crystal  symmetry  system  functional  remark  result
film of cubic Ag2MoO4(110) on rhombohedral Ba2BiSbO6(10-14)  -  -  ML-r²SCAN+rVV10  this method failed a lab check  work of separation 1.12 J m-2
H1 Mg2 N1  #227  (210) slab  ML-r2SCAN meta-GGA  -  ionization energy 3.93 eV
a-Nb0.9Zr0.1O2.45 on top of Ga2AsP  -  -  ML-r²SCAN with hybrid band edges  a learned potential made the glass; this method failed a lab check  band offset CBM(insulator) − CBM(semiconductor) 0.17 eV
silver magnesium tin sulfide Ag2MgSnS4  #82  Al_Sn center, in the growth environment that most promotes this defect  ML-r²SCAN with HSE06 band edges  further charges may be stable  formation energy with the Fermi level at midgap 0.45 eV
Ag2ZnF5  Cc  -  ML-r2SCAN meta-GGA  -  me* 11.7 m0
Rb3BO3  P21/c  interstitial P, in the growth that favours it most  ML-r²SCAN with HSE06 band edges  further charges may be stable  formation energy with the Fermi level at midgap 3.62 eV
LuAl3O6  Pbca  -  ML-r2SCAN meta-GGA  without LO-TO splitting  maximum zone-center phonon frequency (no LO-TO splitting) 903 1/cm
In(101) on Ga2O3(01−12) (corundum type)  -  -  ML-r²SCAN+rVV10 with HSE06 band edges  -  n-type SBH 0.91 eV
potassium lithium telluride K13Li15Te14  #143  -  ML-HSE06+D3  -  predicted energy gap 2.96 eV
amorphous Co0.47Si0.33B0.2  -  -  ML-r2SCAN meta-GGA  a learned potential made the glass; the modulus is about 15% above a fully relaxed glass's  modulus of elasticity 196 GPa
β-RbNdMo2O8  -  H_i center  ML-r²SCAN with HSE06 band edges  further charges may be stable; 4f levels left out  (1-/0) level relative to the valence band maximum 4.73 eV
Sr7CeMg4Sc4Te20  P21/m  -  ML-r²SCAN+rVV10  -  predicted energy gap 0.00 eV
As1 Cr1 O6 Sn1  #4  -  ML-r²SCAN+U  -  me* 0.39 m0
Cs1 Hf6 N1 O11  #123  -  ML-HSE06 hybrid DFT  -  predicted energy gap 4.50 eV
Sr-Pt-Zn-Al compound Sr2PtZn3Al4  #115  -  ML-r2SCAN meta-GGA  -  orientation-averaged linear expansion coefficient α(300 K) 15.6 ppm/K
In0.0625Al0.0625Ga0.875Sb–In0.3125Ga0.6875As heterointerface, pseudomorphic on InAs(001)  -  -  ML-HSE06 + SOC  this method failed a lab check  band offset CBM(second layer) − CBM(first layer) -0.84 eV
TiMoFeRu3GaHf  P1  -  ML-r2SCAN meta-GGA  -  incompressibility 219 GPa
NaScTiO4  Pmc21  Ti vacancy  ML-r²SCAN with HSE06 band edges  further charges may be stable  (0/1+) level relative to the valence band maximum 1.13 eV
tetragonal CrO2(100)/trigonal GeO2(10-10) interface  -  -  ML-r²SCAN+rVV10 with HSE06 band edges  this method failed a lab check  n-type SBH 2.53 eV
rhodium iridium selenide Rh5IrSe8  #3  (010) slab  ML-r2SCAN meta-GGA  -  vacuum work function 5.19 eV
rubidium calcium protactinium telluride Rb2CaPaTe4  #10  (001) slab  ML-r2SCAN meta-GGA  -  E_surf 0.32 J m-2
RbDyS2  R-3m  Rb vacancy  ML-r²SCAN+rVV10 with HSE06 band edges  further charges may be stable; 4f levels left out  (1-/0) level relative to the valence band maximum 0.34 eV
Zr-Ni-Sc compound ZrNi5Sc4  #123  -  ML-r2SCAN meta-GGA  -  predicted energy gap 0.00 eV
amorphous Mo91Nb9 oxynitride with 72% N  -  -  ML-r²SCAN+rVV10  a learned potential made the glass  mass density (ρ) 6.06 g/cm^3
H8 Mn1 N4 S4 Sb2  #15  -  ML-r²SCAN+rVV10  -  predicted energy gap 1.61 eV
film of tetragonal PrSF(001) on hexagonal ZrTe(11-20), lattice match 3  -  -  ML-r²SCAN+rVV10  this method failed a lab check  work of separation 1.02 J m-2
silver magnesium gallium telluride AgMg2GaTe4  #121  Ni_Mg center, in the growth environment that most promotes this defect  ML-r²SCAN+rVV10 with HSE06 band edges  further charges may be stable  formation energy with the Fermi level at midgap 0.76 eV
Ag2 Cd1 S4 Si1  #7  V_Si center  ML-HSE06 hybrid DFT  further charges may be stable  (0/1+) level relative to the valence band maximum 0.93 eV
TiSi2(111) (Fddd)/monoclinic Ga4GeO8(001) interface  -  -  ML-r²SCAN+rVV10 with HSE06 band edges  this method failed a lab check  n-type SBH 0.51 eV
Ti-Mn compound TiMn3  #8  -  ML-r2SCAN meta-GGA  -  predicted energy gap 0.00 eV
indium gallium aluminum arsenide In2GaAlAs4  #7  -  ML-r²SCAN and r²SCAN+rVV10  -  ε∞ 10.8
Bi1 F1 Li1 Sb1 Se1  #12  Cu_F center  ML-r²SCAN with HSE06 band edges  further charges may be stable  (0/1+) level relative to the valence band maximum 0.32 eV